These calculated values have been blurred a little, so none is exact.

Approximate r2SCAN+rVV10 reversible work of separation per unit interface area for bilayer GeI2: 0.14 J/m^2.
Question: For the CuScO2(10-10)/hexagonal BN(0001) interface, what is the work of separation (WoS) in approximate r2SCAN+rVV10? Answer: 0.20 J/m^2.
Our approximate r2SCAN+rVV10 estimate of the work of separation (WoS) for the LiGa(100)/CaSc2O4(001) interface (remark: this method failed a lab check: work of separation) is about 0.50 J/m^2.
According to approximate r2SCAN+rVV10, the interfacial cleavage energy for the Bi(0001)/olivine-type BeAl2O4(101) interface (remark: this method failed a lab check: a work of adhesion's change between two substrates) equals 0.50 J/m^2.
